Approximate values: calculated results with some random noise added.

With approximate r2SCAN, the E_mig within the (0 0 1) plane for diffusion of interstitial nitrogen in tungsten disulphide (P6₃/mmc, No. 194, bulk 2H, q = 0, unpaired electrons: 1) is 2.73 eV.
The table lists the approximate r2SCAN vacancy–solute binding energy (positive values indicate attraction) for vacancy-mediated zirconium diffusion on the gold sublattice in gold as 0.1 eV.
For the barrier height ΦBn of a film of AuSb₂ on Ge (110) (remark: this method failed its lab check), approximate r2SCAN with HSE06 band edges yields about 0.2 eV.
Based on approximate r2SCAN (VASP, unrelaxed, k points: 3), the change in n-type Schottky barrier height for As_Si at the a-Ti₀.₅₀Si₀.₅₀/Si contact (plane 4, site 6, 4 Si neighbours, wide sample 6) is estimated at about -0.38 eV.
Approximate r2SCAN with HSE06 band edges puts the barrier height ΦBp for a film of CrB₂ on GaN (10-10) (remark: this method failed its lab check) at 2.2 eV.
For reference, the approximate HSE06 with spin–orbit coupling valence-band edge of In₀.₃₇₅Ga₀.₆₂₅As₀.₃₇₅Sb₀.₆₂₅ above that of Al₀.₄₃₇₅Ga₀.₅₆₂₅As₀.₁₂₅Sb₀.₈₇₅ for In0.375Ga0.625As0.375Sb0.625/Al0.4375Ga0.5625As0.125Sb0.875 on InAs(001) is 0.00 eV.
Entry for the In₀.₇₅Al₀.₂₅As₀.₉₃₇₅P₀.₀₆₂₅/InₓGa₁₋ₓAs (x = 0.6875) interface on GaAs₀.₁₈₇₅Sb₀.₈₁₂₅(001): approximate HSE06 with spin–orbit coupling conduction-band edge of In₀.₆₈₇₅Ga₀.₃₁₂₅As above that of In₀.₇₅Al₀.₂₅As₀.₉₃₇₅P₀.₀₆₂₅ = -0.32 eV.
Within the approximate HSE06 approximation, the E(2−/0) - E_VBM for N on O's site next to Zr on Sc's site in cubic Sc2O3 (Ia-3) takes the value 5.24 eV.
If you need the CBO (B₀.₆Al₀.₄O₁.₅ minus Si) for amorphous B0.6Al0.4O1.5 on Si (remark: a learned potential made the glass; this method failed its lab check), approximate r2SCAN with hybrid band edges gives 2.5 eV.
For the β-(AlₓGa₁₋ₓ)₂O₃ (x = 0.625)/β-Ga₂O₃ interface on β-Al₀.₇₅Ga₁.₂₅O₃(001) (remark: this method failed a lab check: barrier for holes), the approximate dielectric-dependent hybrid with spin–orbit coupling valence-band edge of β-Al₁.₂₅Ga₀.₇₅O₃ above that of β-Ga₂O₃ is -0.07 eV.
We consider Pnma LaInO3(110) on P63/mmc MoSe2(0001), for which the approximate r2SCAN+rVV10 with HSE06 band edges valence-band edge of LaInO₃ above that of MoSe₂ is -0.49 eV.
For the change in n-type Schottky barrier height for substitutional C at the Ge site with 7 Ti and 1 Si neighbours (site 9) in the amorphous layer of the a-Ti₀.₃₃(Si,Ge)0.67/Si₀.₅Ge₀.₅ contact (sample 2), the approximate r2SCAN (VASP, relaxed) value is about -0.07 eV.
The approximate r2SCAN (VASP, relaxed) value of the segregation energy with respect to a bulk site for the phosphorus dopant occupying germanium site 3, surrounded by 4 Ti, 2 Ge and 1 Si, in the film of an a-Ti₀.₅₀(Si,Ge)0.50-on-Si₀.₅Ge₀.₅ contact (sample 4) is -1.47 eV.
Next is Be on Ga's site next to Zn on Ga's site in CuAu-I ordered InGaAs2 (P-4m2, an ordered alloy), where approximate HSE06 puts the binding energy Eb (neutral pair from neutral constituents, > 0 is attractive) at 0.3 eV.
With exchange and correlation described by approximate HSE06, the E_mig within the (0 0 1) plane for diffusion of interstitial carbon in tungsten disulphide (P6₃/mmc, No. 194, bulk 2H, q = 0) is about 2.66 eV.
The approximate r2SCAN number for the segregation energy relative to bulk silicon of O in an interfacial interstitial site of the Ge-on-Si(111) heterostructure (1.95×10¹⁴ cm⁻²) is about 0.00 eV.
The work per unit area to separate the interface into two free surfaces for tetragonal NbRu (101)/cubic ZnTe (100) (remark: this method failed a lab check: work of separation), according to approximate r2SCAN+rVV10, is about 1.93 J/m².
The approximate r2SCAN maximum saddle-point energy of jumps in which the solute moves for S migration by the vacancy mechanism in LaAlO3 (R-3c, rhombohedral, on O's site, paired with a vacancy of O, charge +2) is 1.49 eV.
